# ML estimates

With ML-DFT-r2SCAN, we obtain for monoclinic Au₂SnS₂ (space group P2₁/c) an optical dielectric constant of 10.7.